Q: What does ML-r2SCAN+D3 give for amorphous As32Si11Te57 (remark: a learned potential made the glass)?
A: The energy of formation per atom is 0.09 eV per atom.

Task: estimate the ML-DFT (r2SCAN) result for a-Ti0.57Mg0.39La0.04O0.79N0.53 (remark: a learned potential made the glass).
Answer: energy of formation per atom -2.14 eV per atom

Q: What does ML-DFT (r2SCAN) give for amorphous Sb72Mg21Sc7 oxynitride with 35% N (remark: a learned potential made the glass)?
A: The energy of formation per atom is -1.42 eV per atom.

Q: What does ML-r2SCAN+D3 give for a-Te85Si9Ge6 (remark: a learned potential made the glass)?
A: The energy of formation per atom is 0.08 eV per atom.

Q: What does ML-r2SCAN+D3 give for a-Se61Sb24As15 (remark: a learned potential made the glass)?
A: The energy of formation per atom is -0.11 eV per atom.

Task: estimate the ML-r2SCAN+D3 result for amorphous Ge25Si22S23Se30 (remark: a learned potential made the glass).
Answer: energy of formation per atom -0.26 eV per atom

Q: What does ML-r2SCAN+D3 give for a-S75Te19Sb4Si2 (remark: a learned potential made the glass)?
A: The energy of formation per atom is 0.03 eV per atom.

Task: estimate the ML-DFT (r2SCAN) result for amorphous Ag86Y8Ta6 oxide (remark: a learned potential made the glass).
Answer: energy of formation per atom -1.45 eV per atom

Task: estimate the ML-DFT (r2SCAN) result for amorphous Mg55As36Ti9 oxynitride with 33% N (remark: a learned potential made the glass).
Answer: energy of formation per atom -2.00 eV per atom

Task: estimate the ML-r2SCAN+D3 result for a-Se83As17 (remark: a learned potential made the glass).
Answer: energy of formation per atom 0.05 eV per atom

Q: What does ML-r2SCAN+D3 give for a-S57Si43 (remark: a learned potential made the glass)?
A: The energy of formation per atom is -0.49 eV per atom.

Q: What does ML-r2SCAN+D3 give for a-As33S25Se25Si10Ge7 (remark: a learned potential made the glass)?
A: The energy of formation per atom is -0.18 eV per atom.